Si₂TeS₃ (space group P222₁), (101) surface; ML-r²SCAN+rVV10; ionization energy 5.6 eV